Neural-network predictions for real and hypothetical materials (not calculations)

ML-r2SCAN predicts that Ru3W5 in P4/mmm has a ΔEf of 0.06 eV/atom. ML-r2SCAN+U gives NiOsO₃(OH) in Pm, #6 a ΔEf of -1.16 eV/atom. ML-r2SCANh gives CuEu₃P₂Te₂ in P4̄m2, #115 a ΔEf of -1.34 eV/atom. ML-r2SCAN+U gives Cs2PdTiF6 in Immm a ΔEf of -2.95 eV/atom.